## (010) C2Ge2O5 surface (Ccc2)
ML-r2SCAN results
ionization energy: 6.30 eV

## (105) KTlZnF4 surface (I4mm)
ML-r2SCAN results
ionization energy: 6.18 eV

## (001) Co2BeGeS4 surface (I-42m)
ML-r2SCAN results
ionization energy: 5.25 eV

## (0001) Sr3(BO3)2 surface (R-3c)
ML-r²SCAN+rVV10 results
ionization energy: 4.82 eV

## LiBaBiS3 (Pnma), (101) surface
ML-r²SCAN+rVV10 results
ionization energy: 4.94 eV

## (31-1) NaCdAlP2 surface (P2/m)
ML-r2SCAN results
ionization energy: 4.49 eV

## NaBiS2 (R-3m), (01-15) surface
ML-r2SCAN results
ionization energy: 4.99 eV

## (103) Eu2Be2GeO7 surface (P-421m)
ML-r2SCAN results
ionization energy: 5.70 eV

## Y2VO4(AsO4) (I-4m2), (100) face
ML-r2SCAN results
ionization energy: 7.62 eV

## (100) BiSbS3 surface (P21/m)
ML-r²SCAN+rVV10 results
ionization energy: 5.73 eV

## Rb2TiO3 (Pnma), (011) surface
ML-r2SCAN results
ionization energy: 3.66 eV

## (011) SrMo2O4(AsO4)2 surface (P21/c)
ML-r2SCAN results
ionization energy: 7.96 eV

## (11-1) SrSCl surface (C2/m)
ML-r²SCAN+U results
ionization energy: 5.55 eV

## (001) Ba2CuFeO3S surface (P4/nmm)
ML-r2SCAN results
ionization energy: 2.12 eV

## (010) K3GaSb2 surface (Ibam)
ML-r²SCAN+rVV10 results
ionization energy: 2.56 eV

## Pb2TeO6 (P312), (11-22) surface
ML-r2SCAN results
ionization energy: 6.02 eV